Machine-learning estimates, not calculations

Task: estimate the ML-estimated r2SCAN+rVV10 result for Ti₂InN(0001) [P6₃/mmc] on a LaOF(101) [P4/nmm] substrate (remark: this method failed a lab check: work of separation).
Answer: work per unit area to separate the interface into two free surfaces 1.58 J/m^2

Q: What does ML-estimated r2SCAN+rVV10 give for Ir(111) [Fm3̄m] on an YScO₃(110) [Pnma] substrate (remark: this method failed a lab check: work of separation)?
A: The work per unit area to separate the interface into two free surfaces is 1.59 J/m^2.

Q: What does ML-estimated r2SCAN+rVV10 give for Bi₂SiO₅(100) [Cmc2₁] on an AgCoO₂(101̄0) [P6₃/mmc] substrate?
A: The work per unit area to separate the interface into two free surfaces is 1.03 J/m^2.

Q: What does ML-estimated r2SCAN+rVV10 give for P63/mmc Ti(0001) on Pnma Sn2S3(101) (remark: this method failed a lab check: work of separation)?
A: The work per unit area to separate the interface into two free surfaces is 2.5 J/m^2.

Task: estimate the ML-estimated r2SCAN+rVV10 result for Ru₂Si(010) [Pnma] on a NaAlF₄(010) [Cmcm] substrate (remark: this method failed a lab check: work of separation).
Answer: work per unit area to separate the interface into two free surfaces 0.35 J/m^2

Task: estimate the ML-estimated r2SCAN+rVV10 result for YGa₂(101̄1) [P6/mmm] on a CdGeAs₂(100) [I4̄2d] substrate (remark: this method failed a lab check: work of separation).
Answer: work per unit area to separate the interface into two free surfaces 1.42 J/m^2

Task: estimate the ML-estimated r2SCAN+rVV10 result for N-ended Ta₂N(1̄21̄1) with a Ti(0001) overlayer (remark: this method has passed no lab check, and failed one on pairs that react).
Answer: reversible work per unit area to separate the interface into two free surfaces 4.72 J/m^2

Task: estimate the ML-estimated r2SCAN+rVV10 result for NbP(001) [I4₁md] on a CoSi₂(111) [Fm3̄m] substrate.
Answer: work per unit area to separate the interface into two free surfaces 4.29 J/m^2

Task: estimate the ML-estimated r2SCAN+rVV10 result for R-3m Ba3V2O8(0001) on R-3 La4Ti3O12(0001).
Answer: work per unit area to separate the interface into two free surfaces 1.5 J/m^2

Q: What does ML-estimated r2SCAN+rVV10 give for P63/mmc Zr(10-11) on R-3m NaScO2(10-14) (remark: this method failed a lab check: work of separation)?
A: The work per unit area to separate the interface into two free surfaces is 1.23 J/m^2.

Q: What does ML-estimated r2SCAN+rVV10 give for Fm-3m AgCl(100) on R-3m Ba3Nb2O8(01-12)?
A: The work per unit area to separate the interface into two free surfaces is 0.66 J/m^2.

Q: What does ML-estimated r2SCAN+rVV10 give for NiAs(101̄1) [P6₃/mmc] on a Ni₃Se₂(101̄1) [R32] substrate?
A: The work per unit area to separate the interface into two free surfaces is 1.47 J/m^2.

Q: What does ML-estimated r2SCAN+rVV10 give for P63/mmc Cd(0001) on P-3m1 CaMg2Sb2(10-11) (remark: this method failed a lab check: work of separation)?
A: The work per unit area to separate the interface into two free surfaces is 0.66 J/m^2.

Task: estimate the ML-estimated r2SCAN+rVV10 result for CoSi₂(110) with a Na(110) overlayer (remark: this method has passed no lab check, and failed one on pairs that react).
Answer: reversible work per unit area to separate the interface into two free surfaces 1.5 J/m^2

Q: What does ML-estimated r2SCAN+rVV10 give for Pm-3m MgPd(110) on C2/m Hf2Te(001)?
A: The work per unit area to separate the interface into two free surfaces is 1.46 J/m^2.

Q: What does ML-estimated r2SCAN+rVV10 give for HfMo₂(111) [Fd3̄m] on a MgSe(100) [Fm3̄m] substrate (remark: this method failed a lab check: work of separation)?
A: The work per unit area to separate the interface into two free surfaces is 1.82 J/m^2.

Q: What does ML-estimated r2SCAN+rVV10 give for Ibam Ba2ZnAs2(010) on P213 RuGe(100)?
A: The work per unit area to separate the interface into two free surfaces is 1.88 J/m^2.

Q: What does ML-estimated r2SCAN+rVV10 give for Ta₄AlC₃(0001) [P6₃/mmc] on a CdTe(111)A [F4̄3m] substrate (remark: this method failed a lab check: work of separation)?
A: The work per unit area to separate the interface into two free surfaces is 2.04 J/m^2.

Q: What does ML-estimated r2SCAN+rVV10 give for Sb₂Te(0001) [P3̄m1] on a NbIr₃(110) [Pm3̄m] substrate?
A: The work per unit area to separate the interface into two free surfaces is 3.22 J/m^2.

Task: estimate the ML-estimated r2SCAN+rVV10 result for Ag₃Sn(100) [Pmmn] on a Mo(100) [Im3̄m] substrate.
Answer: work per unit area to separate the interface into two free surfaces 3.24 J/m^2

Q: What does ML-estimated r2SCAN+rVV10 give for NbRh₃(100) [Pm3̄m] on a CsPbBr₃(100) [Pm3̄m] substrate (remark: this method failed a lab check: work of separation)?
A: The work per unit area to separate the interface into two free surfaces is 1.44 J/m^2.

Task: estimate the ML-estimated r2SCAN+rVV10 result for CaP(101̄0) [P6̄2m] on an AlGaAs₂(100) [P4̄m2] [zincblende (110)] substrate.
Answer: work per unit area to separate the interface into two free surfaces 1.18 J/m^2

Task: estimate the ML-estimated r2SCAN+rVV10 result for Cmcm ZrSi(010) on Pm-3m Ni3Si(110).
Answer: work per unit area to separate the interface into two free surfaces 4.12 J/m^2

Q: What does ML-estimated r2SCAN+rVV10 give for ScRh₃(110) [Pm3̄m] on an Ac(110) [Fm3̄m] substrate?
A: The work per unit area to separate the interface into two free surfaces is 3.86 J/m^2.

Q: What does ML-estimated r2SCAN+rVV10 give for GeO₂(011̄1) [P3₁21] on a SiO₂(100) [I4̄2d] substrate?
A: The work per unit area to separate the interface into two free surfaces is 3.51 J/m^2.

Task: estimate the ML-estimated r2SCAN+rVV10 result for GaS(0001) [P6₃/mmc] on a Ge₄As₂Te₇(0001) [R3̄m] substrate.
Answer: work per unit area to separate the interface into two free surfaces 0.23 J/m^2

Q: What does ML-estimated r2SCAN+rVV10 give for La-ended La₂SiO₅(010) with a Ga(010) overlayer (remark: this method failed a lab check: a work of adhesion's change between two substrates)?
A: The reversible work per unit area to separate the interface into two free surfaces is 0.97 J/m^2.

Q: What does ML-estimated r2SCAN+rVV10 give for Mg(0001) [P6₃/mmc] on a ScNi₂(111) [Fd3̄m] substrate?
A: The work per unit area to separate the interface into two free surfaces is 2.7 J/m^2.

Q: What does ML-estimated r2SCAN+rVV10 give for Pd(001) on W5Si3(101) (W5Si3 structure) (remark: this method has passed no lab check, and failed one on pairs that react)?
A: The reversible work per unit area to separate the interface into two free surfaces is 4.48 J/m^2.

Task: estimate the ML-estimated r2SCAN+rVV10 result for Pm-3m BaMoO3(111) on P63/mmc Tc(10-11).
Answer: work per unit area to separate the interface into two free surfaces 3.85 J/m^2

Q: What does ML-estimated r2SCAN+rVV10 give for Cr(110) on LaGaO3(100) (orthorhombic perovskite structure) (remark: this method failed a lab check: a work of adhesion's change between two substrates)?
A: The reversible work per unit area to separate the interface into two free surfaces is 2.47 J/m^2.

Q: What does ML-estimated r2SCAN+rVV10 give for Co₂FeAl(111) [Fm3̄m] on a HfW₂(111) [Fd3̄m] substrate?
A: The work per unit area to separate the interface into two free surfaces is 4.79 J/m^2.